Properties predicted by machine learning for known or invented materials:

Calculations on MgRh6Sb4 (P-6m2) with ML-r2SCAN yield a predicted band-gap energy of 0.0 eV.
With ML-r2SCAN, we obtain for (SiO$_2$)$_{0.641}$(Y$_2$O$_3$)$_{0.199}$(Sc$_2$O$_3$)$_{0.083}$(TiO$_2$)$_{0.077}$ glass (remark: a learned potential made the glass) a predicted gap with tail states of 3.6 eV.